Surrogate-model predictions

theta-Al2O3, fluorine–nickel complex (F_O–Ni_i); ML-estimated HSE (remark: shallow levels aren't counted); (+2/+1) charge transition level above the VBM: 2.79 eV
zinc-blende GaSb in F-43m, Br on Sb's site next to Zr on Ga's site; estimated HSE (remark: shallow levels aren't counted); (+2/+1) charge transition level above the VBM: 0.1 eV
wurtzite GaN, yttrium–hydrogen complex (Y_Ga–H_i); estimated HSE (remark: shallow levels aren't counted); (+1/-1) charge transition level above the VBM: 2.83 eV
β-Ga2O3 in C2/m, Al on Ga's site next to Si on O's site; ML-predicted HSE (remark: shallow levels aren't counted); (+2/0) charge transition level above the VBM: 2.57 eV
monoclinic HfO2 in P2_1/c, iron–hydrogen complex (Fe_i–H_i); estimated HSE (remark: shallow levels aren't counted); (0/-1) charge transition level above the VBM: 4.21 eV
zircon-type HfSiO4, arsenic–germanium complex (As_Hf–Ge_Hf); ML-predicted HSE (remark: shallow levels aren't counted); (-1/-3) charge transition level above the VBM: 5.06 eV
MgO in Fm-3m, barium–nickel complex (Ba_Mg–Ni_i); ML-estimated HSE (remark: shallow levels aren't counted); (+3/+2) charge transition level above the VBM: 0.33 eV
zinc-blende InP in F-43m, boron–carbon complex (B_In–C_P); estimated HSE (remark: shallow levels aren't counted); (+2/-1) charge transition level above the VBM: 0.04 eV
4H-SiC, chromium–hydrogen complex (Cr_i–H_i); ML-predicted HSE (remark: shallow levels aren't counted); (+1/0) charge transition level above the VBM: 1.72 eV
cubic Sc2O3 in Ia-3, Li on Sc's site next to Sn on Sc's site; ML-predicted HSE (remark: shallow levels aren't counted); (-1/-3) charge transition level above the VBM: 4.78 eV
h-BN in P6_3/mmc, nitrogen–zirconium complex (N_B–Zr_B); estimated HSE (remark: shallow levels aren't counted); (-1/-2) charge transition level above the VBM: 5.4 eV
alpha-Ge, platinum–manganese complex (Pt_Ge–Mn_i); ML-estimated HSE (remark: shallow levels aren't counted); (+1/0) charge transition level above the VBM: 0.22 eV
zinc-blende GaAs in F-43m, Hf on Ga's site next to O on As's site; ML-predicted HSE (remark: shallow levels aren't counted); (+2/0) charge transition level above the VBM: 0.43 eV
monoclinic ZrO2, arsenic–beryllium complex (As_O–Be_Zr); surrogate HSE (remark: shallow levels aren't counted); (+5/+3) charge transition level above the VBM: 1.34 eV
cubic ZnSe, nickel–nickel complex (Ni_i–Ni_i); ML-estimated HSE (remark: shallow levels aren't counted); (+2/+1) charge transition level above the VBM: 0.68 eV
α-quartz SiO2 in P3221, Ag on Si's site next to Zr on Si's site; ML-HSE (remark: shallow levels aren't counted); (+1/0) charge transition level above the VBM: 0.67 eV
wurtzite BeO in P63mc, Mo on Be's site next to interstitial Cu; ML-estimated HSE (remark: shallow levels aren't counted); (+3/+2) charge transition level above the VBM: 2.98 eV
bixbyite In2O3 in Ia-3, boron–calcium complex (B_In–Ca_In); ML-HSE (remark: shallow levels aren't counted); (+2/+1) charge transition level above the VBM: 0.19 eV
diamond (C), silicon–tin complex (Si_C–Sn_C); ML-HSE (remark: shallow levels aren't counted); (+2/+1) charge transition level above the VBM: 0.2 eV
alpha-quartz GeO2 in P3121, As on Ge's site next to interstitial Cu; surrogate HSE (remark: shallow levels aren't counted); (+3/+2) charge transition level above the VBM: 0.61 eV
InGaZnO4 in P2/m, calcium–hydrogen complex (Ca_In–H_i), compositionally ordered alloy; ML-estimated HSE (remark: shallow levels aren't counted); (+1/0) charge transition level above the VBM: 0.12 eV
wurtzite AlN, arsenic–vacancy complex (As_N–Va_Al); estimated HSE (remark: shallow levels aren't counted); (+1/0) charge transition level above the VBM: 2.29 eV
rhombohedral LaAlO3 in R-3c, arsenic–tungsten complex (As_La–W_Al); ML-HSE (remark: shallow levels aren't counted); (+1/0) charge transition level above the VBM: 3.53 eV
molybdenite (MoS2) in P6_3/mmc, aluminum–aluminum complex (Al_Mo–Al_Mo); surrogate HSE (remark: shallow levels aren't counted); (-1/-2) charge transition level above the VBM: 0.28 eV